* Bi1 Gd1 Nb2 O8 (#119): ML-r2SCAN shifted to the HSE06 gap onset of direct absorption at 10 per μm 5.28 eV
* Li3 Nb1 Te4 (#217): ML-r2SCAN shifted to the HSE06 gap onset of direct absorption at 10 per μm 1.45 eV
* Cl2 F2 Ta1 (#71): ML-r2SCAN+rVV10 shifted to the HSE06 gap onset of direct absorption at 10 per μm 4.28 eV
* C7H5NO5Sr (P-1): ML-r2SCAN shifted to the HSE06 gap onset of direct absorption at 10 per μm 4.64 eV
* C$_{8}$H$_{16}$CaN$_{6}$S$_{2}$ (#15): ML-r2SCAN+rVV10 shifted to the HSE06 gap onset of direct absorption at 10 per μm 5.59 eV
* As1 Cs1 Li1 Na1 (#11): ML-r2SCAN+rVV10 shifted to the HSE06 gap onset of direct absorption at 10 per μm 2.31 eV
* Cs1 Nb1 O8 V2 (#11): ML-r2SCAN shifted to the HSE06 gap onset of direct absorption at 10 per μm 4.38 eV
* C$_{10}$H$_{18}$Cl$_{2}$CoN$_{6}$ (#2): ML-r2SCAN+rVV10 shifted to the HSE06 gap onset of direct absorption at 10 per μm 6.01 eV
* Li1 Mo2 O9 P2 (#62): ML-r2SCAN+U shifted to the HSE06 gap onset of direct absorption at 10 per μm 2.91 eV
* AgCrTiS4 (P2): ML-r2SCAN shifted to the HSE06 gap onset of direct absorption at 10 per μm 1.63 eV
* SbGaSe (P21): ML-r2SCAN shifted to the HSE06 gap onset of direct absorption at 10 per μm 2.38 eV
* Sr4Ta2O9 (P63/m): ML-r2SCAN shifted to the HSE06 gap onset of direct absorption at 10 per μm 6.46 eV
* Ca2 Cd1 P2 (#36): ML-r2SCAN+rVV10 shifted to the HSE06 gap onset of direct absorption at 10 per μm 2.82 eV
* C2 Ca3 Mg3 O10 (#2): ML-r2SCAN+U shifted to the HSE06 gap onset of direct absorption at 10 per μm 7.53 eV
* La3 N5 O2 Ta2 (#139): ML-r2SCAN shifted to the HSE06 gap onset of direct absorption at 10 per μm 2.43 eV
* C$_{15}$H$_{20}$BrIrO$_{3}$ (#4): ML-r2SCAN+rVV10 shifted to the HSE06 gap onset of direct absorption at 10 per μm 4.07 eV